The following values are all machine-learning estimates of the named functional's results, rather than calculations or measurements. Some random noise has been added.

According to estimated HSE06, the neutral binding energy (referenced to the two isolated neutral defects, positive if pairing is favoured) for a pair of adjacent defects in Si3N4 (P63/m) comprising the As_N substitutional defect and an interstitial Ti atom equals about 0.36 eV.
The estimated r2SCAN+rVV10 data give the relaxed adhesion energy (work per area to split the interface, minimized over which surface keeps the impurity) for Nb(110) deposited over 1/3 ML of C on Ti-ended Mn5Si3-type Ti5Si3(0001) (remark: this method has passed no lab check, and failed one on pairs that react) as 3.8 J/m².
If you need the defect-defect binding energy for a single Ti interstitial in the first coordination shell of a single Ta interstitial in polar orthorhombic HfO2 (remark: all defects neutral), estimated HSE06 gives 0.47 eV.
When the interface between Ir(111) and Pt-ended delafossite-type PtCoO2(0001) containing S at 6.3 atoms per nm² (remark: not checked against measurements) is treated with estimated r2SCAN, the relaxed separation work (lower of the values for leaving the impurity on the film or on the substrate) is 1.73 J/m2.
In this work, the relaxed film-substrate work of separation for the Fe(110)/delafossite-type PtCoO2(11-20) stack with a sheet density of 5.2e14 Si atoms per cm² between the layers (remark: this method has passed no lab check, and failed one on pairs that react) at the estimated r2SCAN+rVV10 level is 3.3 J/m².
The value we adopt for the estimated r2SCAN interfacial dopant segregation energy of the P-on-Si substitution at the plane of contact between Pb and Si(001) (remark: an idealized interface) is -1.0 eV.
The estimated HSE06 binding energy for the N_i defect and a single Zr interstitial in adjacent positions in the BN (F-43m) lattice (remark: all defects neutral) is 4.17 eV.
Evaluating the relaxed film-substrate work of separation for Ag(111) in contact with tetragonal zirconia-type ZrO2(001) across an interface containing a sheet density of 1.2e15 Cl atoms per cm² (remark: not checked against measurements) with estimated r2SCAN gives about 0.3 J/m².
